Surrogate-model predictions

{"formula": "o-HfO2", "sg": "Pca21", "case": "Fe on Hf's site next to interstitial H", "xc": "surrogate HSE06", "remark": "shallow levels aren't counted", "ε(+2/+1) referenced to the valence band edge [eV]": 0.61}
{"formula": "zinc-blende GaAs", "sg": "F-43m", "case": "nearest-neighbor pair of a Ga vacancy and I replacing an As atom", "xc": "ML-HSE06", "complex binding energy, I_As(+2) + v_Ga(-2) → I_As–v_Ga(0) [eV]": 2.07}
{"formula": "rutile TiO2", "case": "K occupying one Ti site directly beside a single Mn interstitial", "xc": "ML-HSE06", "binding energy of the -1 complex [eV]": 0.64}
{"formula": "hexagonal GaN", "case": "Cu in place of one Ga atom next to the Ga vacancy", "xc": "ML-estimated HSE06", "binding energy when E_F lies at mid-gap [eV]": 0.6}
{"formula": "Y2O3", "sg": "Ia-3", "case": "+3 state of interstitially diffusing B, bixbyite", "xc": "ML-HSE06", "kinetic barrier to long-range diffusion [eV]": 2.11}
{"formula": "4H-SiC", "case": "nearest-neighbor pair of a Na atom occupying a C site and C replacing a Si atom", "xc": "surrogate HSE06", "remark": "shallow levels aren't counted", "ε(0/-1) − E_V [eV]": 1.74}
{"formula": "rock-salt TiC", "case": "Mg_Ti with a neighbouring V_Ti", "xc": "ML-estimated r2SCAN", "hopping barrier for long-range diffusion [eV]": 4.9}
{"formula": "crystalline InGaZnO4, with Ga and Zn ordered in rows", "case": "one Al atom in place of a host Ga atom adjacent to a single Y atom replacing In", "xc": "surrogate HSE06", "binding energy (positive if they attract) (Al_Ga(0) + Y_In(+1) → Al_Ga–Y_In(+1)) [eV]": 0.03}
{"formula": "bixbyite In2O3", "case": "Co interstitial beside C at an O site", "xc": "estimated HSE06", "remark": "shallow levels aren't counted", "depth of the +5/+3 level below the CBM [eV]": 1.04}
{"formula": "SiGe, ordered as zinc blende (the real alloy is random)", "case": "+2 state of diffusing Mn interstitials", "xc": "ML-estimated r2SCAN", "migration barrier [eV]": 0.69}
{"formula": "monoclinic ZrO2", "case": "Si_Zr-Co_i pair", "xc": "estimated HSE06", "remark": "shallow levels aren't counted", "0/-1 charge-state transition energy above the VBM [eV]": 4.52}
{"formula": "α-Al2O3", "sg": "R-3c", "case": "Cu interstitial paired with a H atom at an interstitial site", "xc": "ML-HSE06", "pair binding energy for a Fermi level at mid-gap [eV]": 0.04}